Formula; Symmetry; System; Method; ΔEf [eV]
YAsO4; I4_1/amd; neutral oxygen monovacancy, O-rich conditions; ML-r2SCAN0; 3.15
MgZn2Te3; Cc; neutral tellurium monovacancy, Te-rich conditions; ML-r2SCAN; 3.53